ML estimates for possibly hypothetical materials (not calculations)

We ran ML-r2SCAN with HSE06 band edges on La4Rh3 on top of AlN (000-1) (remark: this method failed a lab check) and found that its electron injection barrier is 2.76 eV.